Learned estimates of DFT results for materials that may not exist (not first-principles results):

## CdSe/Cd$_{0.75}$Hg$_{0.25}$Te heterostructure, strained to GaSb (110)
ML-HSE06 + spin-orbit coupling results
remark: this method failed a lab check
valence-band edge of the first layer above that of the second layer: -1.2 eV

## In$_{0.25}$Ga$_{0.75}$As$_{0.25}$Sb$_{0.75}$/GaSb heterostructure, strained to In$_{0.25}$Al$_{0.75}$As (001)
ML-HSE06 + spin-orbit coupling results
remark: this method failed a lab check
valence-band edge of the first layer above that of the second layer: -0.1 eV

## GaAs/In$_{0.375}$Al$_{0.625}$As$_{0.4375}$Sb$_{0.5625}$ heterostructure, strained to Al$_{0.75}$Ga$_{0.25}$As (001)
ML-HSE06 + spin-orbit coupling results
remark: this method failed a lab check
valence-band edge of the first layer above that of the second layer: -0.6 eV

## In$_{0.375}$Al$_{0.625}$As$_{0.5}$Sb$_{0.5}$/In$_{0.375}$Al$_{0.625}$As$_{0.75}$P$_{0.25}$ heterostructure, strained to In$_{0.65}$Ga$_{0.35}$As (001)
ML-HSE06 + spin-orbit coupling results
remark: this method failed a lab check
valence-band edge of the first layer above that of the second layer: 0.5 eV

## Al0.5625Ga0.4375As0.6875Sb0.3125/In0.125Al0.875As on GaAs(001)
ML-HSE06 + spin-orbit coupling results
remark: this method failed a lab check
valence-band edge of the first layer above that of the second layer: 0.7 eV

## In$_{0.875}$Al$_{0.125}$As$_{0.125}$P$_{0.875}$/In$_{0.625}$Ga$_{0.375}$As$_{0.8125}$P$_{0.1875}$ heterostructure, strained to In$_{0.375}$Ga$_{0.625}$As (001)
ML-HSE06 + spin-orbit coupling results
remark: this method failed a lab check
valence-band edge of the first layer above that of the second layer: -0.4 eV

## In$_{0.25}$Al$_{0.75}$As$_{0.875}$P$_{0.125}$/MgTe$_{0.125}$S$_{0.875}$ heterostructure, strained to GaAs (001)
ML-HSE06 + spin-orbit coupling results
remark: this method failed a lab check
valence-band edge of the first layer above that of the second layer: 1.3 eV

## GaSb$_{0.4375}$As$_{0.5625}$/GaAs heterostructure, strained to InP (001)
ML-HSE06 + spin-orbit coupling results
remark: this method failed a lab check
valence-band edge of the first layer above that of the second layer: 0.2 eV